Estimates, from a fitted model

# ML-estimated bandgap [eV]; ML-estimated thermal conductivity [W/(m K)]; ML-estimated enthalpy of formation [eV/atom]; ML-estimated highest phonon frequency [cm-1]; ML-estimated Young's modulus [GPa]
BaEr2Ge3O10, 4.97 1.9 -2.83 889 120
Mg0.15Er3Zn0.35SiS7, 2.76 1.1 -1.83 532 90
HoTlS2, 2.02 1.3 -1.67 257 69
FeInS3, 1.19 2.3 -0.64 382 60
Cd0.04In0.96Te0.02As0.98, 0.53 9 -0.27 219 67
EuSm2Te4, 1.02 0.9 -1.71 158 55
Eu0.95Ba0.05Cd2As2, 0.76 2.4 -0.74 174 74
NaY0.95Yb0.05Te4O10, 3.81 1.2 -1.74 795 58
Mg3MoAs2P2, 1.18 3.9 -0.56 435 77
Cu0.7Sr0.3Mg2O2 (P-3m1, no. 164), 2.89 12 -2.44 592 190
Sr0.9Ca0.1Se, 3.77 4.3 -2.33 181 72
La0.25Tb4Ga0.75SbS9, 2.15 0.79 -1.81 386 80
BaCu2PbSe4, 1.16 0.72 -0.79 223 50
K2H3IrCl9, 1.80 0.75 -1.11 1312 14
Zn32Rh6S21, 1.96 2.2 -0.75 356 90
Be0.8Pt0.2O, 3.07 25 -2.51 956 290
K2MnCl9, 1.75 0.8 -1.27 375 15
Y2Lu2Te3S3, 1.45 1.6 -1.94 283 66
GaSe0.15Te0.85, 1.54 4.2 -0.57 285 42
CaPr0.92Ce0.08Mn2O6.04, 1.29 3.2 -2.79 681 200
CoI0.06Br1.94, 3.73 2.2 -0.71 265 22
Sr0.3Mn0.7PdSn2O6 (Cmmm, no. 65), 1.81 4.1 -1.79 697 200
Pr6Ga2Te4N2O25, 3.56 1.4 -2.34 985 120
Na2Cd(SnS3)2 (Fdd2, no. 43), 2.70 1.1 -0.80 381 29